Within ML-r2SCAN meta-GGA, the amorphous SiO2/HfO2 interface modified by an oxide layer of 50 at.% Sr and 50 at.% Tc on a cation basis (remark: a learned potential made the glass; this method failed a lab check; the HfO2 is largely crystalline) is found to have a threshold voltage shift of -0.732 V.
Ta4N3 in Pm-3m was studied in ML-r2SCAN meta-GGA, where its shear elastic modulus equals 161 GPa.
Within ML-HSE06 hybrid DFT, YNbO4 in P-31m is found to have an estimated band-gap energy of 5.44 eV.
The neutral point defect Va_Se in RbTl3Se2 in C2/m (in the selenium-rich limit) was studied in ML-r2SCAN meta-GGA, where its formation energy equals 2.24 eV.
N vacancy in Al7BN8 in Cm was studied in ML-HSE06 hybrid DFT (remark: further charges may be stable), where its acceptor level (-1/0) above Ev equals 4.51 eV.
Within ML-r2SCAN+rVV10, Sr6TeO3S2 in C2/m (remark: without LO-TO splitting) is found to have a highest phonon wavenumber at q = 0 (without LO–TO splitting) of 399 cm⁻¹.
Within ML-r2SCAN meta-GGA, the (010) surface of Be2GeO4 in Pc is found to have a VBM depth below vacuum of 7.64 eV.
Within ML-r2SCAN+rVV10, Sr2Sn2RhP in P4mm is found to have a shear elastic modulus of 27.0 GPa.
Within ML-r2SCAN+rVV10, YOCl in Pmmn (remark: without LO-TO splitting) is found to have a highest phonon wavenumber at q = 0 (without LO–TO splitting) of 549 cm⁻¹.
Within ML-r2SCAN with HSE06 band edges, Br on W's site in WO3 in P21/c (remark: further charges may be stable) is found to have an acceptor level (-1/0) above Ev of 1.89 eV.
The point defect C_O in Nb2O3(SO4)2 in C2/c was studied in ML-HSE06 hybrid DFT (remark: further charges may be stable), where its acceptor level (-1/0) above Ev equals 3.37 eV.
Li2Y2Sn2Mo9O24 in R3m was studied in ML-HSE06 hybrid DFT, where its estimated band-gap energy equals 1.90 eV.
an ErSb contact on AlSb(001) was studied in ML-r2SCAN with HSE06 band edges (remark: this method failed a lab check; 4f levels left out), where its electron injection barrier equals 1.04 eV.
Within ML-r2SCAN+rVV10 with HSE06 band edges, the NbFeSb(100)/MgO(100) interface is found to have a valence-band offset (film minus the substrate) of 2.84 eV.
Within ML-r2SCAN meta-GGA, the (211) surface of Ti5PdIn2 in I4/mcm is found to have a workfunction of 3.94 eV.
Within ML-r2SCAN meta-GGA, Si21.2Y12.1Sr4.5O56.6N5.6 glass (remark: a learned potential made the glass) is found to have an energy of formation per atom of -3.09 eV atom⁻¹.